Surrogate-model predictions

Q: What does surrogate r2SCAN+rVV10 give for the Ta2Ni (101)/La2BiO2 (103) interface?
A: The work of separation is 2.34 J/m2.

Task: estimate the surrogate r2SCAN+rVV10 result for the YPt3 (110)/Mo5Si3 (110) interface.
Answer: work of separation 4.43 J/m2

Q: What does surrogate r2SCAN+rVV10 give for the Zr2Ni (101)/Ta2Si (101) interface?
A: The work of separation is 4.62 J/m2.

Q: What does surrogate r2SCAN+rVV10 give for Pm-3m YPd3(100) on P-3m1 Ba5Ta4O15(0001) (remark: this method failed a lab check: work of separation)?
A: The work of separation is 1.07 J/m2.

Q: What does surrogate r2SCAN+rVV10 give for the ErMg (100)/InAs (100) interface (remark: this method failed a lab check: work of separation)?
A: The work of separation is 2.81 J/m2.

Task: estimate the surrogate r2SCAN+rVV10 result for the RbErS2 (10-11)/RaF2 (111) interface.
Answer: work of separation 0.74 J/m2

Q: What does surrogate r2SCAN+rVV10 give for the Co2Al9 (001)/VH2 (110) interface?
A: The work of separation is 2.64 J/m2.

Task: estimate the surrogate r2SCAN+rVV10 result for the LuMg (110)/InF3 (01-12) interface (remark: this method failed a lab check: work of separation).
Answer: work of separation 4.09 J/m2